Within ML-r²SCAN, AlPd<sub>3</sub>La<sub>4</sub> (Pmm2, #25) is found to have a modulus of rigidity of 14.6 GPa. Within ML-r²SCAN, a NbPd<sub>3</sub> contact on InAlP<sub>2</sub>(001) is found to have an interfacial energy σ of 0.35 J m⁻². Within ML-r²SCAN, MgCs<sub>2</sub>Cl<sub>4</sub> (100) (Fd-3m, #227) is found to have an IP of 6.60 eV. Within ML-r²SCAN, Hf<sub>2</sub>VO<sub>4</sub> (110) (P4<sub>2</sub>/mbc, #135) is found to have an IP of 3.16 eV. amorphous 71ZnO–21.3In<sub>2</sub>O<sub>3</sub>–7.7Al<sub>2</sub>O<sub>3</sub> (mol%) was studied in ML-r2SCAN+rVV10 (remark: a learned potential made the glass), where its modulus of elasticity in tension equals 101 GPa. the PtSi(100) (Pnma)/MgF<sub>2</sub>(110) (P4<sub>2</sub>/mnm) interface was studied in ML-r2SCAN+rVV10 with HSE06 band edges (remark: this method failed a lab check), where its n-type SBH equals 2.93 eV. Within ML-r2SCAN+rVV10 with HSE06 band edges, ZnSiO<sub>3</sub>(100) (C2/c) on AlP(10-10) (P6<sub>3</sub>mc) is found to have a ΔE<sub>v</sub> (ZnSiO<sub>3</sub> relative to AlP) of -2.77 eV. Within ML-RPBE, BiMg<sub>23</sub>La<sub>6</sub> (111) (Fm-3m, #225) is found to have a hydrogen adsorption energy calculated with the RPBE functional of -0.62 eV. Within ML-r²SCAN, HoSeO<sub>3</sub>N (Pnma, #62) is found to have a static ε<sub>r</sub> of 8.8. Within ML-r2SCAN+rVV10, PtRu<sub>2</sub> (I4/mmm, #139) is found to have a bulk modulus B of 324 GPa. Within ML-r2SCAN with hybrid band edges, amorphous Y0.9Hf0.1O1.55 on monolayer WSe2 (remark: a learned potential made the glass; this method failed a lab check) is found to have an electron barrier height of 2.67 eV. Within ML-HSE, Au<sub>2</sub>Pt<sub>2</sub>In<sub>2</sub>S<sub>5</sub> (P-4m2, #115) is found to have a high-frequency dielectric constant ε<sub>∞</sub> of 9.4. a HfMo<sub>2</sub> contact on AlAs(001) was studied in ML-r²SCAN, where its interfacial energy σ equals 0.72 J m⁻². Within ML-r2SCAN with HSE06 band edges, a ScPd contact on AlSb(001) (remark: this method failed a lab check) is found to have an n-type SBH of 0.76 eV. Within ML-r2SCAN, averaged at 300 K, over all directions, CaGe<sub>2</sub>O<sub>5</sub> (Cmcm, #63) is found to have an average effective mass of holes of 2.26 m_0. Within ML-r²SCAN, Al<sub>3</sub>Ti<sub>15</sub>B<sub>16</sub> (I4mm, #107) is found to have an estimated band-gap energy of 0.00 eV. AlZnGd<sub>3</sub>S<sub>7</sub> (P2<sub>1</sub>/m, #11) was studied in ML-DD-r2SCANH with spin-orbit coupling, where its estimated band-gap energy equals 3.38 eV. amorphous La48Sc29Si23 oxide was studied in ML-r²SCAN (remark: a learned potential made the glass), where its E<sub>form</sub> equals -3.47 eV per atom. Within ML-HSE06 with spin–orbit coupling, the Si<sub>0.28125</sub>Ge<sub>0.71875</sub>/GaAs<sub>0.9375</sub>P<sub>0.0625</sub> heterojunction, coherently strained to (001)-oriented Si (remark: this method failed a lab check) is found to have a ΔE<sub>c</sub> (GaAs<sub>0.9375</sub>P<sub>0.0625</sub> relative to Si<sub>0.28125</sub>Ge<sub>0.71875</sub>) of 0.13 eV. Within ML-r²SCAN, a ScGe contact on ZnS(110) is found to have an interfacial energy σ of -1.10 J m⁻². The (010) surface of LaCuMgS3 (Cmcm) was studied in ML-r²SCAN, where its surface energy equals 0.59 J m⁻². Within ML-r2SCAN+rVV10, amorphous 70.5HfO<sub>2</sub>–25.9SnO<sub>2</sub>–3.6Al<sub>2</sub>O<sub>3</sub> (mol%) (remark: a learned potential made the glass) is found to have an E<sub>form</sub> of -3.17 eV per atom. Within ML-r2SCAN+rVV10, Vac_Hg× in monoclinic DyMn6Sn3Hg3Te9S5 (Cm, no. 8) (mercury chemical potential at its upper limit) is found to have a defect formation energy of 0.63 eV. the GaAs<sub>0.8125</sub>P<sub>0.1875</sub>/Al<sub>0.0625</sub>Ga<sub>0.9375</sub>As<sub>0.375</sub>P<sub>0.625</sub> heterojunction, coherently strained to (001)-oriented Si<sub>0.75</sub>Ge<sub>0.25</sub> was studied in ML-HSE06 with spin–orbit coupling (remark: this method failed a lab check), where its ΔE<sub>v</sub> (GaAs<sub>0.8125</sub>P<sub>0.1875</sub> relative to Al<sub>0.0625</sub>Ga<sub>0.9375</sub>As<sub>0.375</sub>P<sub>0.625</sub>) equals 0.31 eV. HfSr<sub>3</sub>Ge<sub>2</sub>O<sub>9</sub> (P-3m1, #164) was studied in ML-HSE, where its estimated band-gap energy equals 4.26 eV. Within ML-r²SCAN, RuInSr<sub>4</sub> (C2/c, #15) is found to have a modulus of rigidity of 11.1 GPa. Na2SO4 (Fd-3m) was studied in ML-r²SCAN (remark: without LO-TO splitting), where its highest Γ-point phonon frequency equals 1126 cm⁻¹. Within ML-r²SCAN, Pb(CN)I (P3m1) is found to have an α<sub>V</sub>/3 at 300 K of 19.1 10⁻⁶/K. Hf<sub>2</sub>MnBaS<sub>6</sub> (C2/m, #12) was studied in ML-r²SCAN, where its modulus of rigidity equals 23.3 GPa. Zn<sub>2</sub>VGe<sub>4</sub>S<sub>8</sub>O<sub>4</sub> (C2/m, #12) was studied in ML-r²SCAN, where its bulk modulus B equals 40.5 GPa. Within ML-r²SCAN, LaPd<sub>4</sub>Mn (C2/m, #12) is found to have a heat of formation of -0.64 eV per atom. Within ML-r2SCAN+rVV10, amorphous Al88Si12 oxynitride with 50% N (remark: a learned potential made the glass) is found to have a modulus of elasticity in tension of 200 GPa.